Estimated by a model fitted to DFT

CuAu-I ordered In$_{0.5}$Ga$_{0.5}$As, complex formed by a S-for-As substitution and a Mg-for-In substitution, an ordered alloy | ML-predicted DFT-HSE06 | E$_{b}$ (positive = bound) for Mg$_{\mathrm{In}}$′ + S$_{\mathrm{As}}^{•}$ → (Mg$_{\mathrm{In}}$–S$_{\mathrm{As}}$)$^{×}$: 0.56 eV
c-boron arsenide, complex formed by interstitial Cl and a C-for-B substitution | estimated DFT-HSE06 | E$_{b}$ (positive = bound) for neutral pair from neutral constituents: 1.51 eV
ordered Hf$_{0.5}$Zr$_{0.5}$O$_{2}$ in Pc, complex formed by a Re-for-Zr substitution and a Fe-for-Zr substitution, an ordered alloy | surrogate DFT-HSE06 | E$_{b}$ (positive = bound) for Fe$_{\mathrm{Zr}}$′ + Re$_{\mathrm{Zr}}^{•}$ → (Fe$_{\mathrm{Zr}}$–Re$_{\mathrm{Zr}}$)$^{×}$: 0.3 eV
alpha-quartz silica, complex formed by interstitial Li and interstitial Fe | ML-predicted DFT-HSE06 | E$_{b}$ (positive = bound) for Fe$_{\mathrm{i}}^{×}$ + Li$_{\mathrm{i}}$′ → (Fe$_{\mathrm{i}}$–Li$_{\mathrm{i}}$)′: 0.87 eV
zinc-blende GaAs in F-43m, Hf on Ga's site next to Li on Ga's site | ML-estimated DFT-HSE06 | E$_{b}$ (positive = bound) for Hf$_{\mathrm{Ga}}^{•}$ + Li$_{\mathrm{Ga}}$′′ → (Hf$_{\mathrm{Ga}}$–Li$_{\mathrm{Ga}}$)′: 0.67 eV
alpha-quartz germania in P3$_{1}$21, complex formed by interstitial Cu and a Si-for-Ge substitution | ML-DFT-HSE06 | E$_{b}$ (positive = bound) for neutral pair from neutral constituents: 0.21 eV
baddeleyite-type hafnia, complex formed by a vacancy on the Hf sublattice and a B-for-Hf substitution | ML-predicted DFT-HSE06 | E$_{b}$ (positive = bound) for B$_{\mathrm{Hf}}^{×}$ + V$_{\mathrm{Hf}}^{×}$ → (B$_{\mathrm{Hf}}$–V$_{\mathrm{Hf}}$)$^{×}$: 1.34 eV
2H-MoS2 in P63/mmc, B on Mo's site next to F on S's site | surrogate DFT-HSE06 | E$_{b}$ (positive = bound) for B$_{\mathrm{Mo}}$′ + F$_{\mathrm{S}}^{×}$ → (B$_{\mathrm{Mo}}$–F$_{\mathrm{S}}$)′: 1.56 eV
wurtzite aluminum nitride, complex formed by a W-for-Al substitution and a B-for-Al substitution | estimated DFT-HSE06 | E$_{b}$ (positive = bound) for B$_{\mathrm{Al}}^{×}$ + W$_{\mathrm{Al}}$′′ → (B$_{\mathrm{Al}}$–W$_{\mathrm{Al}}$)′′: 0.55 eV
sapphire (aluminum oxide), complex formed by interstitial vanadium and a Li-for-Al substitution | ML-DFT-HSE06 | E$_{b}$ (positive = bound) for neutral pair from neutral constituents: 10.38 eV
alpha-tin monoxide, complex formed by a Mo-for-Sn substitution and a K-for-Sn substitution | surrogate DFT-HSE06 | E$_{b}$ (positive = bound) for K$_{\mathrm{Sn}}$′ + Mo$_{\mathrm{Sn}}^{••}$ → (K$_{\mathrm{Sn}}$–Mo$_{\mathrm{Sn}}$)$^{•}$: 0.53 eV
β-Ga2O3 in C2/m, Cl on O's site next to La on Ga's site | ML-predicted DFT-HSE06 | E$_{b}$ (positive = bound) for Fermi level in the middle of the gap: 0 eV
diamond cubic silicon, complex formed by interstitial Be and I at a substitutional site | ML-predicted DFT-HSE06 | E$_{b}$ (positive = bound) for I$_{\mathrm{Si}}^{•}$ + Be$_{\mathrm{i}}^{×}$ → (I$_{\mathrm{Si}}$–Be$_{\mathrm{i}}$)$^{•}$: 1.01 eV
InGaZnO$_{4}$ (IGZO) in P2/m, complex formed by a P-for-In substitution and a Li-for-Zn substitution, an ordered alloy | surrogate DFT-HSE06 | E$_{b}$ (positive = bound) for neutral pair from neutral constituents: 2.85 eV
antiferrodistortive STO, complex formed by a W-for-Sr substitution and a La-for-Ti substitution | ML-DFT-HSE06 | E$_{b}$ (positive = bound) for Fermi level at the host's own trapped hole's level: -0.08 eV
4H-silicon carbide, complex formed by the C self-interstitial and a Se-for-Si substitution | surrogate DFT-HSE06 | E$_{b}$ (positive = bound) for Fermi level in the middle of the gap: 1.88 eV
cubic indium phosphide in F-43m, complex formed by interstitial C and a vacancy on the In sublattice | ML-DFT-HSE06 | E$_{b}$ (positive = bound) for V$_{\mathrm{In}}$′ + C$_{\mathrm{i}}^{•}$ → (V$_{\mathrm{In}}$–C$_{\mathrm{i}}$)$^{×}$: 3.22 eV
rhombohedral LAO in R-3c, complex formed by a vacancy on the Al sublattice and a Na-for-La substitution | ML-predicted DFT-HSE06 | E$_{b}$ (positive = bound) for neutral pair from neutral constituents: 1.37 eV
wurtzite gallium nitride, complex formed by a Zn-for-Ga substitution and a Mn-for-Ga substitution | ML-DFT-HSE06 | E$_{b}$ (positive = bound) for Mn$_{\mathrm{Ga}}^{×}$ + Zn$_{\mathrm{Ga}}$′ → (Mn$_{\mathrm{Ga}}$–Zn$_{\mathrm{Ga}}$)′: 0.2 eV
periclase (magnesium oxide), complex formed by interstitial Cu and a Be-for-Mg substitution | ML-predicted DFT-HSE06 | E$_{b}$ (positive = bound) for Be$_{\mathrm{Mg}}^{×}$ + Cu$_{\mathrm{i}}$′ → (Be$_{\mathrm{Mg}}$–Cu$_{\mathrm{i}}$)′: 1.79 eV
hafnon (hafnium silicate), complex formed by an I-for-O substitution and a Ga-for-Si substitution | estimated DFT-HSE06 | E$_{b}$ (positive = bound) for Ga$_{\mathrm{Si}}^{•}$ + I$_{\mathrm{O}}^{•••}$ → (Ga$_{\mathrm{Si}}$–I$_{\mathrm{O}}$)$^{••••}$: 2.31 eV
β-silicon nitride in P6$_{3}$/m, complex formed by a Se-for-N substitution and a C-for-Si substitution | surrogate DFT-HSE06 | E$_{b}$ (positive = bound) for Fermi level at the valence band maximum: 1.02 eV
anatase titanium dioxide in I4$_{1}$/amd, complex formed by a vacancy on the O sublattice and a Zn-for-Ti substitution | surrogate DFT-HSE06 | E$_{b}$ (positive = bound) for Zn$_{\mathrm{Ti}}^{×}$ + V$_{\mathrm{O}}^{••}$ → (Zn$_{\mathrm{Ti}}$–V$_{\mathrm{O}}$)$^{••}$: 0.56 eV
2H-WS2 in P63/mmc, C on S's site next to Zn on W's site | ML-predicted DFT-HSE06 | E$_{b}$ (positive = bound) for C$_{\mathrm{S}}$′ + Zn$_{\mathrm{W}}$′ → (C$_{\mathrm{S}}$–Zn$_{\mathrm{W}}$)′′: 0.25 eV